Rough figures, taken from calculations and perturbed at random

{"compound": "wurtzite aluminum nitride", "system": "gallium–oxygen defect pair (Ga_Al–O_N)", "method": "approximate HSE", "binding energy (positive if they attract) (Ga_Al(0) + O_N(+1) → Ga_Al–O_N(+1)) [eV]": 0.01}
{"compound": "HfO2 (hafnium oxide)", "space_group": "No. 29", "system": "carbon–yttrium defect pair (C_O–Y_Hf)", "method": "approximate HSE", "binding energy (positive if they attract) (C_O(+2) + Y_Hf(-1) → C_O–Y_Hf(+1)) [eV]": 0.99}
{"compound": "diamond (carbon)", "system": "germanium–silicon defect pair (Ge_C–Si_C)", "method": "approximate HSE", "binding energy (positive if they attract) (Ge_C(0) + Si_C(0) → Ge_C–Si_C(0)) [eV]": -2.93}
{"compound": "wurtzite gallium nitride", "space_group": "No. 186", "system": "arsenic–zinc defect pair (As_N–Zn_Ga)", "method": "approximate HSE", "remark": "As_N–Zn_Ga(+3) can rearrange into a lower defect; As_N–Zn_Ga can rearrange into a lower defect", "binding energy (positive if they attract) (Fermi level at the valence band's top) [eV]": 2.03}
{"compound": "diamond cubic silicon", "system": "carbon–zinc defect pair (C_Si–Zn_Si)", "method": "approximate HSE", "binding energy (positive if they attract) (C_Si(0) + Zn_Si(0) → C_Si–Zn_Si(0)) [eV]": 1.03}
{"compound": "beta-gallium oxide", "system": "fluorine–sulfur defect pair (F_O–S_O)", "method": "approximate HSE", "binding energy (positive if they attract) (F_O(+1) + S_O(0) → F_O–S_O(+1)) [eV]": -0.07}
{"compound": "rutile germanium dioxide", "space_group": "No. 136", "system": "arsenic–silicon defect pair (As_Ge–Si_Ge)", "method": "approximate HSE", "binding energy (positive if they attract) (As_Ge(-1) + Si_Ge(0) → As_Ge–Si_Ge(-1)) [eV]": -0.08}
{"compound": "monoclinic zirconia", "space_group": "No. 14", "system": "hydrogen–hydrogen defect pair (H_i–H_i)", "method": "approximate HSE", "binding energy (positive if they attract) (between neutral defects) [eV]": 2.86}